These calculated values have been blurred a little, so none is exact

According to approximate HSE06, the nearest-neighbour pair of an interstitial H atom and one N atom in place of a host O atom in polar orthorhombic HfO2 has an association energy for N_O(-1) + H_i(-1) → N_O–H_i(-2) of -0.32 eV.

At the approximate HSE06 level, S on the C sublattice paired with O on the C sublattice at nearest-neighbour distance in 4H-SiC shows a binding energy (positive if they attract) (O_C(0) + S_C(+1) → O_C–S_C(+1)) of 0.82 eV.

At the approximate HSE06 level, S at a site normally held by O as a nearest neighbour of Sn at a site normally held by Ga in β-Ga2O3 (remark: S_O–Sn_Ga(+5) may not be converged; S_O(+4) may not be converged; the host may rearrange around S_O(+4)) shows a pair binding energy (S_O(+4) + Sn_Ga(+1) → S_O–Sn_Ga(+5)) of -1.69 eV.

According to approximate HSE06, a single Zr vacancy and substitutional Ti on the Zr site side by side in monoclinic ZrO2 (remark: some electrons of Ti_Zr–v_Zr(-5) may be the host's own; Ti_Zr–v_Zr(-5) may not be converged; Ti_Zr–v_Zr can rearrange into a lower defect; v_Zr can rearrange into a lower defect) has a binding energy evaluated at the conduction band's bottom of -0.62 eV.

According to approximate HSE06, Si substituting for Al beside substitutional Ca on the Al sublattice in w-AlN has a binding energy in the neutral charge state of 5.67 eV.

At the approximate HSE06 level, Mg on the Hf site next to N on the O site in Hf0.5Zr0.5O2 in hafnia's polar orthorhombic form, with Hf and Zr in alternate (001) planes (remark: the host may rearrange around Mg_Hf–N_O(0); the host may rearrange around Mg_Hf(0)) shows a neutral binding energy of 3.1 eV.

At the approximate HSE06 level, the Al-on-Si substitution directly beside one Al atom in place of a host Si atom in beta-Si3N4 in P63/m shows a reaction energy gain for Al_Si(-1) + Al_Si(0) → Al_Si–Al_Si(-1) of 0.47 eV.

At the approximate HSE06 level, magnesium replacing a zinc atom next to nitrogen substituting for oxygen in crystalline InGaZnO4, with Ga and Zn ordered in rows shows a fixed-charge binding energy for Mg_Zn(0) + N_O(0) → Mg_Zn–N_O(0) of -0.1 eV.